{"formula": "H-terminated diamond(001) contacted by ZrGa2", "xc": "ML-r²SCAN with HSE06 band edges", "remark": "this method failed a lab check", "Schottky barrier height for electrons [eV]": 4.82}
{"formula": "OsB2 on GaN(0001)", "xc": "ML-r²SCAN with HSE06 band edges", "remark": "this method failed a lab check", "Schottky barrier height for electrons [eV]": 0.97}
{"formula": "Ge(110) contacted by Mo3P", "xc": "ML-r²SCAN with HSE06 band edges", "remark": "this method failed a lab check", "Schottky barrier height for electrons [eV]": 0.59}
{"formula": "VNi2 on BeTe(001)", "xc": "ML-r²SCAN with HSE06 band edges", "remark": "this method failed a lab check", "Schottky barrier height for electrons [eV]": 2.15}
{"formula": "SiGe(001) contacted by HfSn", "xc": "ML-r²SCAN with HSE06 band edges", "remark": "this method failed a lab check", "Schottky barrier height for electrons [eV]": 0.53}
{"formula": "diamond(111) contacted by CuSe2", "xc": "ML-r²SCAN with HSE06 band edges", "remark": "this method failed a lab check", "Schottky barrier height for electrons [eV]": 3.82}
{"formula": "3C-SiC(001) contacted by LaRu2", "xc": "ML-r²SCAN with HSE06 band edges", "remark": "this method failed a lab check", "Schottky barrier height for electrons [eV]": 0.50}
{"formula": "WNi4 on Si(111)", "xc": "ML-r²SCAN with HSE06 band edges", "remark": "this method failed a lab check", "Schottky barrier height for electrons [eV]": 0.57}
{"formula": "AlN(000-1) contacted by Fe5Si3", "xc": "ML-r²SCAN with HSE06 band edges", "remark": "this method failed a lab check", "Schottky barrier height for electrons [eV]": 2.34}
{"formula": "Si(110) contacted by IrGa", "xc": "ML-r²SCAN with HSE06 band edges", "remark": "this method failed a lab check", "Schottky barrier height for electrons [eV]": 0.64}
{"formula": "ScGa3 on AlGaN2(10-10)", "xc": "ML-r²SCAN with HSE06 band edges", "remark": "this method failed a lab check", "Schottky barrier height for electrons [eV]": 1.58}
{"formula": "GaN(0001) contacted by NbNi3", "xc": "ML-r²SCAN with HSE06 band edges", "remark": "this method failed a lab check", "Schottky barrier height for electrons [eV]": 1.04}
{"formula": "ScRe2 on GaP(110)", "xc": "ML-r²SCAN with HSE06 band edges", "remark": "this method failed a lab check", "Schottky barrier height for electrons [eV]": 1.00}
{"formula": "FeAl on β-Ga2O3(100)", "xc": "ML-r²SCAN with HSE06 band edges", "remark": "this method failed a lab check", "Schottky barrier height for electrons [eV]": 0.00}
{"formula": "PtGa2 on 4H-SiC(000-1)", "xc": "ML-r²SCAN with HSE06 band edges", "remark": "this method failed a lab check", "Schottky barrier height for electrons [eV]": 1.40}
{"formula": "TiIr on c-BN(110)", "xc": "ML-r²SCAN with HSE06 band edges", "remark": "this method failed a lab check", "Schottky barrier height for electrons [eV]": 3.21}